ML-r²SCAN+U gives Ca2TaVBr6 (P-1) a gap to the next-higher conduction band in the same spin channel of 0.12 eV.
ML-r2SCAN gives FeIr6Cu (P4/mmm) a DOS at EF with SOC of 0.94 per eV per atom.
ML-r2SCAN predicts that Sc3Cu3Sb4 (I-43d) (calculated at 300 K) has a four-phonon percentage of the total scattering rate of heat-carrying phonons of 5.47.
ML-r2SCAN predicts that Ba2IrAu8 (P4/mmm) has a reflectance dip wavelength of 500 nm.